Machine-learning estimates, not calculations

estimated HSE06 run on 2H-WSe2 [P63/mmc], Na on W's site next to a vacancy of W finished: complex binding energy ((Na_W–V_W) (q = +1) from Na_W (q = +1) + V_W (q = 0), energy cost of separating the pair) = 2.57 eV